Surrogate-model predictions

* P63/mmc C(0001) on P42/mnm MoO2(001): ML-estimated r²SCAN+rVV10 W_sep 0.54 J m-2
* Cmcm CrB(010) on I4/mmm Pt2Si(101): ML-estimated r²SCAN+rVV10 W_sep 3.68 J m-2